## a-SiO2/a-HfO2 (oxide layer: 75% Lu + 25% Rb)
ML-r2SCAN results
remark: a learned potential made the glass; this method failed a lab check; the HfO2 is largely crystalline
ΔVT: -0.68 V

## P-43m Cu3NbS4(110)/F-43m CdSe(110)
ML-r2SCAN+rVV10 with HSE06 band edges results
valence band discontinuity ΔEv (positive if higher in Cu3NbS4): 0.3 eV

## 2L-VO(OH)2
ML-r2SCAN+rVV10 results
remark: this method failed a lab check
work of adhesion: 0.93 J m-2

## Cd0.3125Zn0.6875Se/ZnSe0.75S0.25 heterojunction, coherently strained to (001)-oriented GaAs
ML-HSE06 with spin–orbit coupling results
remark: this method failed a lab check
conduction band discontinuity ΔEc (positive if higher in ZnS0.25Se0.75): 0.4 eV

## Mg3CrPd2Sn3 in P-6m2
ML-r2SCAN results
shear modulus: 32 GPa

## Ta(110) in contact with CrB-structured YSi(111)
ML-r2SCAN+rVV10 results
remark: this method failed a lab check
interfacial work of separation: 3.2 J m-2

## P21/c Ca3WO6(010) on top of F-43m InSb(110)
ML-r2SCAN+rVV10 results
remark: this method failed a lab check
interfacial work of separation: 0.7 J m-2

## KAlAs2S5 in P1, (110) surface, from the bulk band edges
ML-r2SCAN+rVV10 results
ionization potential: 5.6 eV

## AlSb0.875As0.125/Al0.8125In0.1875Sb heterojunction, coherently strained to (001)-oriented In0.25Al0.75Sb
ML-HSE06 with spin–orbit coupling results
remark: this method failed a lab check
conduction band discontinuity ΔEc (positive if higher in In0.1875Al0.8125Sb): 0.2 eV

## Y(N3)2 in Fddd, V_{N}⁰, under nitrogen-rich conditions
ML-r2SCAN results
energy of formation: 0.1 eV

## BaSeO4 in Cmcm
ML-r2SCAN results
me*: 0.6 m₀

## (SiO2)0.915(Al2O3)0.064(BaO)0.021 glass
ML-r2SCAN+rVV10 results
remark: a learned potential made the glass
mass density ρm: 2.3 g/cm3

## Mn2CrAg in Fm-3m, V_{Ag}⁰, under silver-rich conditions
ML-r2SCAN results
energy of formation: 1.1 eV

## Re4Tc2Sb3O18 in Pbca
ML-r2SCAN results
shear modulus: 80 GPa

## YNi3/Si(001) metal-semiconductor junction
ML-r2SCAN results
interfacial energy σ: -0.5 J m-2

## Hf solute in Al at 400 K
ML-r2SCAN results
GB segregation free energy: -0.4 eV

## Si0.83Ba0.17O0.304N1.017 glass
ML-r2SCAN+rVV10 results
remark: a learned potential made the glass
tensile modulus: 140 GPa

## Cu2VBiO6 in R3
ML-HSE06 results
predicted band gap: 2.2 eV

## Fd-3m Y2Ti2O7(110)/P63mc AlN(10-10)
ML-r2SCAN+rVV10 with HSE06 band edges results
valence band discontinuity ΔEv (positive if higher in Y2Ti2O7): -1.4 eV

## P63mc CdS(11-20) on top of I4/mmm Ba2SnO4(001), coincidence cell 2
ML-r2SCAN+rVV10 results
remark: this method failed a lab check
interfacial work of separation: 0.6 J m-2

## HfDy2Rh in P-6m2
ML-r2SCAN results
intrinsic resistivity at 300 K: 99 μΩ cm

## NbS3 in P21/c, Br_{S}
ML-r2SCAN+rVV10 with HSE06 band edges results
remark: further charges may be stable
acceptor ionization energy (0/1−): 0.7 eV

## WB/SiGe(110) metal-semiconductor junction
ML-r2SCAN results
interfacial energy σ: 1.7 J m-2

## CaTiO3/Ca0.5Sr0.5TiO3 heterojunction, coherently strained to (001)-oriented SrTiO3
an ML model of a dielectric-dependent hybrid with spin–orbit coupling results
remark: this method failed a lab check
valence band discontinuity ΔEv (positive if higher in CaTiO3): -0.1 eV